Surrogate-model predictions

ML-estimated HSE06 predicts that bromine in place of one tellurium atom beside bromine on the tellurium site in zinc-blende CdTe (F-43m) has a reaction energy gain for Br_Te(+1) + Br_Te(+1) → Br_Te–Br_Te(+2) of -0.14 eV. ML-HSE06 predicts that a complex of the B_Al substitutional defect and the B_Al substitutional defect at nearest-neighbour separation in α-Al2O3 (remark: shallow levels aren't counted) has a thermodynamic +2/+1 level above the valence band of 0.71 eV.